Estimates, from a fitted model

For each compound: ML-estimated energy gap [eV]; ML-estimated optical dielectric constant
FeLi2GeO4, 2.9, 3.08
Sr13Ge6Sn8As22, 0.72, 11.7
Al0.76B0.24N, 6.0, 4.22
In0.6Ga0.86As0.14P0.4, 0.8, 14.8
GdKSe2, 3.1, 5.3
YbNaCs2I6, 2.4, 3.43
CsTl0.84Cl2.97Br0.03, 2.5, 3.46
SiAg3Bi2PS8, 1.7, 8.0
tetragonal BiOBr0.89I0.11 (P4/nmm, tetragonal), 2.3, 6.5
Dy2NiO4, 3.3, 4.46
Cs2Sn0.94In0.06I5.89, 1.2, 4.65
Cs0.96K0.04Cl, 8.1, 2.57
Rb5Li5.96K0.04B11O22, 6.5, 2.34
La0.45Y0.55H3, 2.3, 7.7
MgLaBaSbO6, 4.3, 3.90
CuVS2, 0.73, 13.0